Rough figures, taken from calculations and perturbed at random.

In this work, the electron Schottky barrier shift ΔφBn for phosphorus in place of germanium at site 6, coordinated to 7 Ti and 2 Si, inside the amorphous Ti0.62(Si,Ge)0.38 layer contacting the Si0.5Ge0.5 substrate (sample 4) at the approximate HSE06+SOC level is about 0.10 eV.
If you need the band offset VBM(bottom layer) − VBM(top layer) for InSe on BiOBr (remark: this method failed a lab check: barrier for holes), approximate r2SCAN+rVV10 with HSE06 band edges gives -0.8 eV.
In the approximate r2SCAN+rVV10 description of rhombohedral GeSb2Te4(0001) grown on hexagonal BN(0001), the interfacial work of separation is about 0.53 J/m2.
The value we adopt for the approximate HSE06+SOC band offset CBM(second layer) − CBM(first layer) of the interface of Al0.8125In0.1875P with Ga0.875In0.125As (substrate: GaAs(001)) is about 0.16 eV.
What does approximate r2SCAN with HSE06 band edges give for the n-type Schottky barrier height of the HfW2/AlN(0001) contact (remark: this method failed its lab check)? 2.82 eV.
The approximate r2SCAN+rVV10 with HSE06 band edges band offset CBM(top layer) − CBM(bottom layer) for 1L-ZnPS3/1L-In2Se3-oct is about 1.8 eV.
Applied to diffusion of interstitial titanium in lithium tantalate (#161, rhombohedral, q=+4), approximate HSE06 gives the migration energy (Em) for three-dimensional transport as 3.35 eV.
With approximate HSE06, the E_bind for neutral pair from neutral constituents (> 0 is attractive) for a hydrogen–magnesium defect pair (H_i–Mg_Ti) in tetragonal strontium titanate (#140) (remark: sensitive to the host's soft mode; the perfect host can distort, which the reference lacks; the host may rearrange around Mg_Ti(0)) is about 2.6 eV.
In approximate r²SCAN, the monovacancy formation energy associated with Vac_W-mediated Mg_W diffusion in tungsten is 3.71 eV.
The short answer is that the approximate r2SCAN+rVV10 with HSE06 band edges band offset VBM(film) − VBM(substrate) for hexagonal Ba4Ta2O9(0001) on top of tetragonal HfO2(101) is about 0.0 eV.
For the interfacial segregation energy relative to bulk Al0.5Ga0.5As for interfacial As-site Sb in the Al0.5Ga0.5As/GaAs(001) heterostructure (sheet concentration of 1.56×10¹⁴ atoms/cm²), the approximate r²SCAN value is about -0.2 eV.
Note that the approximate r2SCAN (Ansatz, on a learned potential's structure, mesh ang: 32) segregation energy per defect for a Σ7(123) grain boundary in Ir with substitutional Cl at the tight site is -1.48 eV.
Entry for a substitutional O impurity (As or P site) at the In0.5Ga0.5P/GaAs(001) interface (sheet concentration of 1.56×10¹⁴ atoms/cm²): approximate r²SCAN energy change on moving the impurity from the interior of GaAs to the interior of In0.5Ga0.5P = about -0.5 eV.
Entry for the Ga-doped a-Ti0.33(Si,Ge)0.67/Si0.5Ge0.5 contact (sample 4, dopant on Ge site 1 in plane 1, next to 1 Ti, 2 Ge and 2 Si): approximate r2SCAN (Ansatz, unrelaxed) energy of segregation from the bulk = about -0.87 eV.
Property: segregation energy per defect; system: a Σ9(221) grain boundary in Rh with H in hole 1 and S in hole 3 and H for its roomy atom and P for its tight atom; approximate r2SCAN (VASP, on a learned potential's structure, cutoff ev: 450, mesh ang: 32, semicore: True) value: about -0.4 eV.
In approximate HSE06+SOC, the band offset VBM(first layer) − VBM(second layer) associated with the interface of GaSb0.9375As0.0625 with InAs (substrate: GaSb(001)) is 0.42 eV.
